According to ML-HSE06, a (1 0 1) slab of RbAgO (rubidium silver oxide) (space group I4/mmm, tetragonal) (from the bulk band edges) has an ionization potential of 3.58 eV.
At the ML-r2SCAN level, a (11-20) slab of ZnGeF6 (zinc hexafluorogermanate) (space group R-3, rhombohedral) (from the bulk band edges) shows an ionization potential of 10.91 eV.
According to ML-HSE06, a (10-11) slab of TlF (thallium fluoride) (space group P6_3/mmc, hexagonal) (from the bulk band edges) has an ionization potential of 5.74 eV.
According to ML-r2SCAN, a (11-20) slab of AuRhS2 (gold rhodium sulfide) (space group R-3m, rhombohedral) (from the bulk band edges) has an ionization potential of 5.73 eV.
According to ML-HSE06, a (10-10) slab of RuNb2O6 (ruthenium niobium oxide) (space group P321, trigonal) (from the bulk band edges) has an ionization potential of 5.97 eV.
According to ML-HSE06, a (0 1 -1) slab of Zn2Ta2O7 (zinc tantalum oxide) (space group P-1, triclinic) (from the bulk band edges) has an ionization potential of 8.45 eV.
At the ML-r2SCAN level, Be4 O6 Si1(1 1 1) (space group C222, orthorhombic) (from the bulk band edges) shows an ionization potential of 7.88 eV.
According to ML-r2SCAN+rVV10, Ag1 Al2 As1 S2(1 1 6) (space group I-4m2, tetragonal) (from the bulk band edges) has an ionization potential of 5.70 eV.
At the ML-r2SCAN+rVV10 level, a (0 1 0) slab of Zn2BeS3 (zinc beryllium sulfide) (space group Cc, monoclinic) (from the bulk band edges) shows an ionization potential of 6.36 eV.
At the ML-r2SCAN level, As1 O5 Sb1(0 0 1) (space group P2_12_12_1, orthorhombic) (from the bulk band edges) shows an ionization potential of 9.89 eV.
At the ML-r2SCAN level, a (1 3 1) slab of Al6C5 (aluminum carbide) (space group C2/m, monoclinic) (from the bulk band edges) shows an ionization potential of 4.27 eV.
At the ML-HSE06 level, a (1 1 1) slab of Cs2WCl6 (cesium hexachlorotungstate(IV)) (space group Fm-3m, cubic) (from the bulk band edges) shows an ionization potential of 5.62 eV.
At the ML-r2SCAN+rVV10 level, O8 Pt1 Se2(1 1 0) (space group C2/m, monoclinic) (from the bulk band edges) shows an ionization potential of 8.68 eV.
According to ML-r2SCAN, Ca7 Cu6 O26 Ta4 Ti3(-1 3 1) (space group P1, triclinic) (from the bulk band edges) has an ionization potential of 4.73 eV.
At the ML-r2SCAN+U+rVV10 level, a (1 1 0) slab of K2WCl6 (potassium hexachlorotungstate(IV)) (space group C2/m, monoclinic) (from the bulk band edges) shows an ionization potential of 5.97 eV.
At the ML-r2SCAN+rVV10 level, a (0001) slab of Sr2LaInSe4 (strontium lanthanum indium selenide) (space group R-3m, rhombohedral) (from the bulk band edges) shows an ionization potential of 4.40 eV.